ML-HSE06 gives O<sub>P</sub> in Zn<sub>3</sub>AlP<sub>3</sub> in No. 64 (remark: further charges may be stable) a (0/1−) CTL above the VBM of 1.15 eV.
ML-r²SCAN with HSE06 band edges gives Na on Cd's site in Na2CdSi5O12 in P2/c (remark: further charges may be stable) a (0/1−) CTL above the VBM of 1.62 eV.
ML-HSE06 predicts that Sc<sub>Zn</sub> in Tl<sub>2</sub>Zn<sub>3</sub>Se<sub>4</sub> in No. 85 (remark: further charges may be stable) has a (0/1−) CTL above the VBM of 1.82 eV.
ML-HSE06 predicts that V<sub>Ag</sub> in Ag<sub>2</sub>CdSnSeS<sub>3</sub> in No. 8 (remark: further charges may be stable) has a (0/1−) CTL above the VBM of 0.06 eV.
ML-HSE06 predicts that Be<sub>Ge</sub> in BeGeO<sub>2</sub> in No. 33 (remark: further charges may be stable) has a (0/1−) CTL above the VBM of 2.86 eV.
ML-r²SCAN with HSE06 band edges predicts that Fe on Ba's site in BaY2O4 in P21/c (remark: further charges may be stable) has a (0/1−) CTL above the VBM of 3.93 eV.
ML-r²SCAN with HSE06 band edges gives As on Ge's site in CdGeN2 in Pna21 (remark: further charges may be stable) a (0/1−) CTL above the VBM of 2.62 eV.
ML-r²SCAN+rVV10 with HSE06 band edges gives N<sub>Se</sub> in yttrium(III) selenide (Y<sub>2</sub>Se<sub>3</sub>) in No. 70 (remark: further charges may be stable) a (0/1−) CTL above the VBM of 0.22 eV.
ML-HSE06 predicts that Zr on Dy's site in Dy2Zr4O11 in C2/c (remark: further charges may be stable; 4f levels left out) has a (0/1−) CTL above the VBM of 5.27 eV.
ML-HSE06 predicts that N on O's site in ScAlTeO6 in P-31c (remark: further charges may be stable) has a (0/1−) CTL above the VBM of 2.88 eV.
ML-HSE06 gives interstitial H in InPS4 in C2 (remark: further charges may be stable) a (0/1−) CTL above the VBM of 1.99 eV.
ML-r²SCAN+rVV10 with HSE06 band edges predicts that Li<sub>Zn</sub> in ZnIn<sub>2</sub>Se<sub>2</sub>S<sub>2</sub> in No. 1 (remark: further charges may be stable) has a (0/1−) CTL above the VBM of 0.35 eV.
ML-HSE06 gives W<sub>Nb</sub> in NbO(AsO<sub>4</sub>) in No. 85 (remark: further charges may be stable) a (0/1−) CTL above the VBM of 3.93 eV.
ML-r²SCAN with HSE06 band edges gives Al<sub>Ge</sub> in ordered BeGe<sub>0.5</sub>Si<sub>0.5</sub>As<sub>2</sub> in No. 82 (remark: further charges may be stable) a (0/1−) CTL above the VBM of 0.03 eV.
ML-r²SCAN with HSE06 band edges predicts that V<sub>O</sub> in PbTa<sub>4</sub>O<sub>11</sub> in No. 44 (remark: further charges may be stable) has a (0/1−) CTL above the VBM of 3.86 eV.
ML-r²SCAN with HSE06 band edges predicts that Li<sub>Be</sub> in MnBe<sub>3</sub>Te<sub>4</sub> in No. 215 (remark: further charges may be stable) has a (0/1−) CTL above the VBM of 0.15 eV.
ML-r²SCAN+rVV10 with HSE06 band edges gives C<sub>O</sub> in palladium sulfite (PdSO<sub>3</sub>) in No. 12 (remark: further charges may be stable) a (0/1−) CTL above the VBM of 1.62 eV.
ML-r²SCAN+rVV10 with HSE06 band edges predicts that Pt<sub>i</sub> in Pt<sub>3</sub>V<sub>2</sub>Se<sub>8</sub> in No. 55 (remark: further charges may be stable) has a (0/1−) CTL above the VBM of 0.86 eV.
ML-HSE06 gives N<sub>F</sub> in ScCoF<sub>6</sub> in No. 148 (remark: further charges may be stable) a (0/1−) CTL above the VBM of 3.80 eV.
ML-HSE06 gives V<sub>K</sub> in ordered K<sub>0.5</sub>Na<sub>1.5</sub>Al<sub>2</sub>Se<sub>3</sub> in No. 164 (remark: further charges may be stable) a (0/1−) CTL above the VBM of 0.24 eV.
ML-HSE06 gives N<sub>O</sub> in gadolinium zirconate (Gd<sub>2</sub>Zr<sub>2</sub>O<sub>7</sub>) in No. 12 (remark: further charges may be stable) a (0/1−) CTL above the VBM of 2.16 eV.
ML-DD-RSH-CAM gives antisite Hg on the Li sublattice in Li2HgSnTe4 in Pmn2_1, no. 31 (remark: further charges may be stable) a (0/1−) CTL above the VBM of 1.76 eV.
ML-r²SCAN+rVV10 with HSE06 band edges predicts that Cu<sub>i</sub> in Cs<sub>4</sub>Cu<sub>3</sub>AgS<sub>12</sub> in No. 217 (remark: further charges may be stable) has a (0/1−) CTL above the VBM of 1.49 eV.
ML-r²SCAN with HSE06 band edges predicts that Cl<sub>O</sub> in RbH<sub>2</sub>I<sub>3</sub>O<sub>9</sub> in No. 1 (remark: further charges may be stable) has a (0/1−) CTL above the VBM of 2.64 eV.